Estimated by a model fitted to DFT

Q: What does surrogate r2SCAN meta-GGA give for Zr migration by the interstitial mechanism in La2O3 (space group P-3m1) (hexagonal, charge +4)?
A: The migration barrier is 1.83 eV.

Q: What does ML-r2SCAN meta-GGA give for Co_{i} diffusion in zincblende ZnSe (space group F-43m) (q = 0)?
A: The migration barrier is 0.31 eV.

Q: What does ML-predicted HSE06 hybrid DFT give for a magnesium–niobium defect pair (Mg_{Ga}–Nb_{Ga}) in wurtzite GaN (space group P6_3mc) (remark: shallow levels aren't counted)?
A: The transition level above valence band (+1/0) is 2.54 eV.

Task: estimate the ML-estimated HSE06 hybrid DFT result for an aluminum–scandium defect pair (Al_{C}–Sc_{Si}) in 4H-SiC.
Answer: binding energy (positive if they attract) (Al_C(-1) + Sc_Si(-1) → Al_C–Sc_Si(-2)) -0.89 eV

Task: estimate the ML-estimated HSE06 hybrid DFT result for a cadmium–sulfur defect pair (Cd_{Al}–S_{O}) in corundum (Al2O3) (remark: shallow levels aren't counted).
Answer: transition level above valence band (+3/+1) 1.39 eV

Q: What does estimated HSE06 hybrid DFT give for a phosphorus–copper defect pair (P_{Si}–Cu_{i}) in diamond cubic Si (space group Fd-3m)?
A: The binding energy (positive if they attract) (P_Si(+1) + Cu_i(0) + e⁻ → P_Si–Cu_i(0)) is 0.45 eV.

Q: What does estimated HSE06 hybrid DFT give for a vacancy–sodium defect pair (V_{O}–Na_{i}) in beta-Ga2O3?
A: The binding energy (positive if they attract) (v_O(0) + Na_i(+1) → v_O–Na_i(+1)) is 0.16 eV.

Task: estimate the estimated HSE06 hybrid DFT result for interstitial Cr next to interstitial F in zinc-blende AlAs (space group F-43m) (remark: shallow levels aren't counted).
Answer: transition level above valence band (+1/0) 0.79 eV

Q: What does ML-predicted r2SCAN meta-GGA give for W_{i} diffusion in garnet Y3Al5O12 (space group Ia-3d) (q = +3)?
A: The migration barrier is 1.5 eV.

Q: What does estimated HSE06 hybrid DFT give for an aluminum–hafnium defect pair (Al_{Hf}–Hf_{i}) in HfSiO4 (space group I4_1/amd)?
A: The binding energy (positive if they attract) (Al_Hf(-1) + Hf_i(-1) → Al_Hf–Hf_i(-2)) is 0.53 eV.

Task: estimate the ML-predicted HSE06 hybrid DFT result for a carbon–molybdenum defect pair (C_{In}–Mo_{In}) in zincblende InP (remark: shallow levels aren't counted).
Answer: transition level above valence band (+3/+2) 0.24 eV

Q: What does ML-r2SCAN meta-GGA give for Ag_{i} diffusion in β-Si3N4 (space group P6_3/m) (q = +2)?
A: The migration barrier is 0.13 eV.

Q: What does ML-HSE06 hybrid DFT give for a fluorine–copper defect pair (F_{O}–Cu_{i}) in rocksalt MgO (remark: shallow levels aren't counted)?
A: The transition level above valence band (+3/+2) is 1.9 eV.

Task: estimate the surrogate r2SCAN meta-GGA result for N migration by the interstitial mechanism in SiO2 (space group P3221) (α-quartz, charge +1).
Answer: migration barrier 1.35 eV

Q: What does ML-estimated HSE06 hybrid DFT give for a molybdenum–zinc defect pair (Mo_{Zn}–Zn_{i}) in wurtzite ZnO (space group P6_3mc)?
A: The binding energy (positive if they attract) (Mo_Zn(+3) + Zn_i(+2) → Mo_Zn–Zn_i(+5)) is -2.39 eV.

Task: estimate the ML-predicted r2SCAN meta-GGA result for Ta migration by the interstitial mechanism in ZrO2 (space group P21/c) (monoclinic, charge +1).
Answer: migration barrier 2.77 eV

Q: What does ML-estimated HSE06 hybrid DFT give for Mn on Hf's site next to interstitial N in monoclinic HfO2 (space group P21/c) (remark: shallow levels aren't counted)?
A: The transition level above valence band (+4/+2) is 0.48 eV.

Task: estimate the surrogate r2SCAN meta-GGA result for As_{i} diffusion in rutile GeO2 (space group P4_2/mnm) (q = -1).
Answer: migration barrier 0.98 eV

Task: estimate the estimated HSE06 hybrid DFT result for Lu on In's site next to Se on O's site in InGaZnO4 (space group P2/m) (an ordered alloy).
Answer: binding energy (positive if they attract) (Lu_In(0) + Se_O(0) → Lu_In–Se_O(0)) -0.08 eV

Task: estimate the surrogate HSE06 hybrid DFT result for a tellurium–vacancy defect pair (Te_{O}–V_{Ce}) in ceria (CeO2) (space group Fm-3m) (remark: shallow levels aren't counted).
Answer: transition level above valence band (+2/0) 1.64 eV

Q: What does ML-HSE06 hybrid DFT give for B on Al's site next to Sn on Al's site in wurtzite AlN (space group P63mc) (remark: shallow levels aren't counted)?
A: The transition level above valence band (+1/-1) is 4.27 eV.

Q: What does ML-r2SCAN meta-GGA give for N migration by the vacancy mechanism in GaP (space group F-43m) (zinc-blende, on P's site, paired with a vacancy of P, charge -1)?
A: The migration barrier is 2.67 eV.

Q: What does ML-estimated HSE06 hybrid DFT give for a carbon–scandium defect pair (C_{O}–Sc_{In}) in cubic In2O3?
A: The binding energy (positive if they attract) (between neutral defects) is 0.21 eV.

Q: What does ML-HSE06 hybrid DFT give for a strontium–tantalum defect pair (Sr_{Zr}–Ta_{Hf}) in ordered Hf0.5Zr0.5O2 (space group Pc) (chemically ordered alloy) (remark: shallow levels aren't counted)?
A: The transition level below conduction band (-2/-3) is 0.28 eV.

Q: What does estimated r2SCAN meta-GGA give for oxygen-vacancy-assisted migration of oxygen-site carbon in wurtzite BeO (space group P6_3mc) (q = -2)?
A: The migration barrier is 5.19 eV.

Task: estimate the ML-HSE06 hybrid DFT result for a chlorine–nitrogen defect pair (Cl_{O}–N_{O}) in cuprite (Cu2O) (remark: shallow levels aren't counted).
Answer: transition level above valence band (+1/0) 0.26 eV

Q: What does ML-HSE06 hybrid DFT give for a beryllium–tungsten defect pair (Be_{Al}–W_{Al}) in rhombohedral LaAlO3?
A: The binding energy (positive if they attract) (Be_Al(-1) + W_Al(+3) → Be_Al–W_Al(+2)) is 0.65 eV.

Task: estimate the ML-estimated HSE06 hybrid DFT result for an indium–zinc defect pair (In_{Ge}–Zn_{Ge}) in alpha-Ge.
Answer: binding energy (positive if they attract) (In_Ge(-1) + Zn_Ge(-2) → In_Ge–Zn_Ge(-3)) -0.88 eV

Task: estimate the estimated HSE06 hybrid DFT result for a molybdenum–scandium defect pair (Mo_{B}–Sc_{B}) in hexagonal BN (remark: shallow levels aren't counted).
Answer: transition level below conduction band (+3/+2) 5.04 eV

Task: estimate the ML-HSE06 hybrid DFT result for a tungsten–vacancy defect pair (W_{Zn}–V_{S}) in zincblende ZnS (space group F-43m).
Answer: binding energy (positive if they attract) (W_Zn(-1) + v_S(0) → W_Zn–v_S(-1)) 1.64 eV

Q: What does ML-predicted HSE06 hybrid DFT give for a copper–potassium defect pair (Cu_{Ga}–K_{i}) in cubic GaAs?
A: The binding energy (positive if they attract) (between neutral defects) is 1.71 eV.

Q: What does ML-r2SCAN meta-GGA give for Br_{i} diffusion in rutile SnO2 (space group P4_2/mnm) (q = -1)?
A: The migration barrier is 0.39 eV.